Values estimated by a neural network for materials that may not exist (not simulated directly)

compound  symmetry  system  theory  ionization potential [eV]
Sr4GeN4  P-1  (01-1) surface  ML-r2SCAN+U  2.24
Be2SiC2  P63mc  (10-10) surface plane  ML-r2SCAN  4.36
Ag2BeSnSe2S2  C2  (100) surface plane  ML-r2SCAN+rVV10  5.31
Ac2YGa3Sn2O13  P-1  (101) surface plane  ML-r2SCAN  6.06
KZn15S15Cl  Pm  (110) surface plane  ML-r2SCAN  5.95
Cd3Te2Se  Imm2  (051) surface plane  ML-r2SCAN+rVV10  5.67
Ca6Sn4Sb7As3O19  P1  (001) surface  ML-r2SCAN+rVV10  4.67
PbSnTe2  P4/mmm  (110) surface  ML-r2SCAN+rVV10  4.24
ScGaF6  Fm-3m  (100) surface plane  ML-r2SCAN  10.23
Cr2RuS5  C2/c  (100) surface  ML-r2SCAN+rVV10  5.55
KGeIO6  P312  (10-10) surface plane  ML-r2SCAN+rVV10  6.96
GdGeBi3WO11  P21/m  (100) surface plane  ML-r2SCAN  6.35
Rb3CaZn2Br9  Pnma  (011) surface plane  ML-r2SCAN+rVV10  6.44
As2PoSe2  R-3m  (0001) surface plane  ML-r2SCAN+rVV10  5.41
CuO(SO4)  Pnma  (301) surface plane  ML-r2SCAN+rVV10  7.96
gallium(III) oxide (Ga2O3)  Imm2  (100) surface plane  ML-r2SCAN  7.54
Si(TeO3)2  P21/c  (100) surface plane  ML-r2SCAN+rVV10  7.09
SrTiO3  P21/c  (112) surface  ML-r2SCAN  6.30
CaY4O6F2  P-1  (001) surface plane  ML-r2SCAN+rVV10  5.78
C2S (Ca2SiO4)  Pna21  (110) surface plane  ML-r2SCAN  5.20
ZnNbO3F  P21/c  (100) surface plane  ML-r2SCAN+U  7.91
Na2ZnSi3O8  P21  (10-1) surface  ML-r2SCAN  6.05
CoP2H4IrCO7  P-1  (010) surface  ML-r2SCAN  4.88
Na4Li2In2MoSe9  P-1  (111) surface plane  ML-r2SCAN  5.11